# A fitted model's guesses for known or invented materials (not simulated directly)

We ran ML-r²SCAN+rVV10 on LiZn₂AsSe₄ [Pmn2₁] and found that its density is 4.7 g/cm³.
We ran ML-DFT-r2SCAN on Fe₄AsS₇ [R3] and found that its largest atomic moment is 0.8 μB.
When the junction between InAlSb (18.75% In) and In₀.₅₆₂₅Al₀.₄₃₇₅As₀.₅₆₂₅Sb₀.₄₃₇₅ (substrate: InP(001)) is calculated with ML-HSE06 + SOC, the predicted second layer's gap is 1.0 eV.
We ran ML-r²SCAN+U shifted to the HSE06 gap on Ca2CuTa2O8 [C2/c] and found that its birefringence at long wavelengths is 0.07.